A fitted model's guesses for possibly hypothetical materials (not calculations)

Within ML-r2SCAN, K<sub>2</sub>LiTi<sub>2</sub>MnP<sub>3</sub> [P-42m] is found to have a shear modulus of 22 GPa.
K<sub>3</sub>Be<sub>2</sub>Br<sub>2</sub>F<sub>17</sub> [Cc] was studied in ML-r2SCAN, where its shear modulus equals 8 GPa.
Within ML-r2SCAN+U, LaMoO4 [P2/c] is found to have a shear modulus of 55 GPa.
Within ML-r2SCAN, Sm<sub>3</sub>NbAg<sub>6</sub>Ge<sub>11</sub> [Cm] is found to have a shear modulus of 36 GPa.